Estimates, from a fitted model

# ML-estimated band gap [eV]; ML-estimated Debye temperature Θ_D [K]
K0.099Na0.011H0.15MnO2.05 is 1.32, 470
Sn0.3Ge0.7HfSe3 is 1.05, 200
Cd0.6Mg0.4GaBiTe (R3m) is 0.43, 170
Hg3Se4 is 0.95, 140
Sr3CoP2Cl4O23 is 4.13, 340
La5Na3P5Se9F21 is 3.84, 230
PdSeO is 1.08, 230
InHg4As2.47Br3.53 is 1.74, 130